# Neural-network predictions for possibly hypothetical materials (not first-principles results)

- amorphous SiYAlOx (Si:Y:Al = 68:24:8): ML-r2SCAN (remark: a learned potential made the glass) static dielectric constant 7.00